Output of a DFT surrogate (not calculations).

Calculations on La2Y2Bi2P (I4/mmm) with ML-r2SCAN+rVV10 yield a ΘD of 227 K.

Calculations on La2Ga2Se (R-3m) with ML-r²SCAN yield a ΘD of 311 K.